These calculated values have been blurred a little, so none is exact

Within approximate HSE06, Lu on Hf's site next to interstitial Cu in monoclinic HfO2 is found to have a 0/-2 level, VBM-referenced of 4.92 eV.

Carbon in place of one aluminum atom paired with substitutional fluorine on the oxygen sublattice in sapphire (Al2O3) was studied in approximate HSE06 (remark: C_Al–F_O can rearrange into a lower defect), where its fixed-charge binding energy (q = +3) equals 0.16 eV.

Within approximate HSE06, the Si vacancy directly beside substitutional Cl on the C site in 4H-SiC (remark: v_Si(-4) may not be converged; v_Si can rearrange into a lower defect) is found to have a binding energy evaluated at the conduction band's bottom of 4.97 eV.

Within approximate HSE06, N on the O sublattice with S substituting for O as its nearest neighbour in α-quartz SiO2 (remark: the host may rearrange around N_O–S_O(+2)) is found to have a ε(+2/+1) − E_V of 0.78 eV.